# ML estimates for real and hypothetical materials (not calculations)

| Crystal | Symmetry | System | Theory | Remark | Result |
|---|---|---|---|---|---|
| Co | I41/amd | dilute Ge solute | ML-r²SCAN | - | ΔH$_{sol}$ (elemental solute reference) -0.27 eV |
| YRh$_2$PdB | P4/mmm | - | ML-r²SCAN | - | predicted bandgap 0.00 eV |
| orthorhombic SrRuO$_3$(010)/cubic TiPtSn(110) stack | - | - | ML-r2SCAN+rVV10 | this method failed a lab check | work of separation (WoS) 3.43 J m-2 |
| glassy ZrO$_2$-Y$_2$O$_3$-K$_2$O (molar ratio 71:26.5:2.6) | - | - | ML-r2SCAN+rVV10 | a learned potential made the glass | elastic modulus (E) 124 GPa |
| trigonal HfS$_2$(0001)/spinel ZnAl$_2$S$_4$(100) heterojunction | - | - | ML-r2SCAN+rVV10 with HSE06 band edges | - | valence band step from ZnAl$_2$S$_4$ to HfS$_2$ 0.88 eV |
| C$_6$H$_{12}$MnN$_8$O$_2$ | C2/c | - | ML-r2SCAN+rVV10 and HSE06 | - | ε$_s$ 4.26 |
| bcc chromium | - | Rh at infinite dilution | ML-r²SCAN | - | ΔH$_{sol}$ (elemental solute reference) 0.19 eV |
| amorphous SiO2/HfO2 with an oxide layer of 50% Pm and 50% Zr, at 3.6×10¹⁴ cations/cm² | - | - | ML-r²SCAN | a learned potential made the glass; this method failed a lab check; the HfO2 is largely crystalline | change in threshold voltage -0.329 V |
| La3Ni2Sn4 | C2/m | Sn migration by the interstitial mechanism, path: the easiest | ML-r2SCAN on a learned potential's paths | - | activation energy for migration 0.46 eV |
| I-43d Cu15Si4(100) on P63/mmc Cr2AlC(10-10) | - | - | ML-r2SCAN+rVV10 | this method failed a lab check | work of separation (WoS) 2.46 J m-2 |
| amorphous In77Sb23 oxide | - | - | ML-r2SCAN+rVV10 | a learned potential made the glass | elastic modulus (E) 107 GPa |
| HgZnBr$_4$ | I4$_1$cd | (100)-oriented surface | ML-r2SCAN+rVV10 | - | ionization potential 6.94 eV |
| Lu2Rh5B4 | Fmmm | (111) surface | ML-r²SCAN | - | surface energy σ 2.11 J m-2 |
| MnCr$_6$Ga | P4/mmm | - | ML-r²SCAN | - | compression modulus 94 GPa |
| amorphous Sb86B8Al6 oxynitride with 71% N | - | - | ML-r2SCAN+rVV10 | a learned potential made the glass | volumetric mass density 5.46 g cm⁻³ |
| K$_2$Te$_2$O$_5$ (potassium ditellurite) | P2$_1$ | - | ML-r²SCAN | - | ΔE$_f$ -1.47 eV atom⁻¹ |